Estimated by a model fitted to DFT

Fm-3m Co2FeSi(110) on I4/mcm Hf2Si(001)
functional: ML-predicted r2SCAN+rVV10
interface separation energy: 4.54 J/m²

NiAl(110) bonded to TiO2(110) (rutile structure)
functional: ML-predicted r2SCAN+rVV10
remark: this method failed a lab check: a work of adhesion's change between two substrates
work of interfacial separation per unit area: 1.32 J/m²

film of cubic VN(100) on half-Heusler NbFeSb(110)
functional: ML-predicted r2SCAN+rVV10
remark: this method failed a lab check: work of separation
interface separation energy: 2.12 J/m²

film of cubic MgTe2(110) on hexagonal CaIn2P2(0001)
functional: ML-predicted r2SCAN+rVV10
interface separation energy: 1.17 J/m²

film of hexagonal YSi2(10-10) on tetragonal NbPd3(001)
functional: ML-predicted r2SCAN+rVV10
interface separation energy: 4.65 J/m²

film of trigonal AgScSe2(10-12) on orthorhombic GeSe(100)
functional: ML-predicted r2SCAN+rVV10
interface separation energy: 0.45 J/m²

P42/nmc Nb4O5(101) on I4/m Nb4N5(100)
functional: ML-predicted r2SCAN+rVV10
interface separation energy: 2.88 J/m²

P-43m Cu3NbSe4(100) on P4/nmm Ba2OTe(001)
functional: ML-predicted r2SCAN+rVV10
interface separation energy: 0.73 J/m²